Surrogate-model predictions for possibly hypothetical materials

Formula	Space group	Case	Functional	Remark	Result
Ba3Sr3Sb2N2	P63/mmc	Ba vacancy, in the growth that favours it most	ML-r2SCAN+rVV10 with HSE06 band edges	further charges may be stable	energy of defect formation with the Fermi level at the gap centre 1.4 eV
La4Sc2Bi3S3	P-4m2	-	ML-r2SCAN meta-GGA	-	intrinsic resistivity at 300 K 64 μΩ·cm